# Neural-network predictions (not simulated directly)

Q: What does ML-r2SCAN+rVV10 with HSE06 band edges give for monolayer TiS3 on Td-MoTe2 (remark: this method failed a lab check)?
A: The φ<sub>Bn</sub> is 0.3 eV.